Machine-learning estimates, not calculations

Pt₂B (0001)/Cu₂CdGeTe₄ (001) junction / estimated r²SCAN+rVV10 (remark: this method failed a lab check: work of separation) / work of separation W_sep: 1.72 J/m²
ThP (100)/LaOCl (001) junction / estimated r²SCAN+rVV10 (remark: this method failed a lab check: work of separation) / work of separation W_sep: 0.98 J/m²
MnIr (101)/NbGa₃ (001) junction / estimated r²SCAN+rVV10 / work of separation W_sep: 3.87 J/m²
Pm-3n Mo3Ge(111) on P-6m2 NbN(10-10) / estimated r²SCAN+rVV10 / work of separation W_sep: 3.13 J/m²
V₂GaC (0001)/Sr₂NBr (10-14) junction / estimated r²SCAN+rVV10 (remark: this method failed a lab check: work of separation) / work of separation W_sep: 1.12 J/m²
NbB (111)/Pt (100) junction / estimated r²SCAN+rVV10 / work of separation W_sep: 5.6 J/m²
RhTe (10-10)/AgBr (100) junction / estimated r²SCAN+rVV10 (remark: this method failed a lab check: work of separation) / work of separation W_sep: 0.4 J/m²
Mo (110)/Ta₃S₂ (010) junction / estimated r²SCAN+rVV10 / work of separation W_sep: 2.12 J/m²
Na (110)/rock salt-structured VN (110) interface / estimated r²SCAN+rVV10 (remark: this method has passed no lab check, and failed one on pairs that react) / work of separation W_sep: 1.51 J/m²
SrHg (110)/BaPd (010) junction / estimated r²SCAN+rVV10 / work of separation W_sep: 0.78 J/m²
LaH₂ (110)/ZrIr₃ (100) junction / estimated r²SCAN+rVV10 / work of separation W_sep: 2.94 J/m²
P63/mmc Cd(10-10) on Pnma SrZrO3(010) / estimated r²SCAN+rVV10 (remark: this method failed a lab check: work of separation) / work of separation W_sep: 0.8 J/m²
InGaP₂ (100) [zincblende (110)]/BaHI (001) junction / estimated r²SCAN+rVV10 / work of separation W_sep: 0.2 J/m²
Pm-3m ScAl3(100) on Pnma BiCuS2(001) / estimated r²SCAN+rVV10 (remark: this method failed a lab check: work of separation) / work of separation W_sep: 1.71 J/m²
LuNbO₄ (110)/AgCd₂GaS₄ (100) junction / estimated r²SCAN+rVV10 / work of separation W_sep: 0.91 J/m²
TiTe₂ (0001)/Ta (110) junction / estimated r²SCAN+rVV10 / work of separation W_sep: 1.96 J/m²
P6/mmm VB2(10-12) on F-43m YPtSb(100) / estimated r²SCAN+rVV10 (remark: this method failed a lab check: work of separation) / work of separation W_sep: 2.57 J/m²
LuIr₂ (111)/Mo₂C (010) junction / estimated r²SCAN+rVV10 / work of separation W_sep: 4.64 J/m²
P63/mmc Tb(10-10) on P63/mmc Ti3Al(10-10) / estimated r²SCAN+rVV10 / work of separation W_sep: 2.9 J/m²
Ga₂Te₅ (121)/BaCu₄S₃ (021) junction / estimated r²SCAN+rVV10 / work of separation W_sep: 0.7 J/m²
Pm-3m YPd3(100) on P4/mbm Mo3B2(201) / estimated r²SCAN+rVV10 / work of separation W_sep: 3.67 J/m²
Be (0001)/TaN-terminated ε-Fe2N-structured Ta₂N (10−11) interface / estimated r²SCAN+rVV10 (remark: this method has passed no lab check, and failed one on pairs that react) / work of separation W_sep: 2.66 J/m²
Th (111)/Rh (110) junction / estimated r²SCAN+rVV10 / work of separation W_sep: 5.3 J/m²
NbAs (001)/PdSi (101) junction / estimated r²SCAN+rVV10 / work of separation W_sep: 3.9 J/m²
As (0001)/Pt₃Ge (101) junction / estimated r²SCAN+rVV10 / work of separation W_sep: 1.45 J/m²
Ir₃Si (110)/NbSi₂ (0001) junction / estimated r²SCAN+rVV10 / work of separation W_sep: 5.56 J/m²
LaRu₂ (100)/Au (100) junction / estimated r²SCAN+rVV10 / work of separation W_sep: 2.96 J/m²
NbAs (103)/Ca₂Si (011) junction / estimated r²SCAN+rVV10 (remark: this method failed a lab check: work of separation) / work of separation W_sep: 1.7 J/m²
ZrSi (111)/ThP (100) junction / estimated r²SCAN+rVV10 / work of separation W_sep: 1.81 J/m²
Nb (110)/molybdenum disilicide-structured MoSi₂ (001) interface / estimated r²SCAN+rVV10 (remark: this method has passed no lab check, and failed one on pairs that react) / work of separation W_sep: 4.37 J/m²
Pd₂B (110)/cubic PbTiO₃ (110) junction / estimated r²SCAN+rVV10 (remark: this method failed a lab check: work of separation) / work of separation W_sep: 1.15 J/m²
MoP (10-10)/Ni (100) junction / estimated r²SCAN+rVV10 / work of separation W_sep: 4.27 J/m²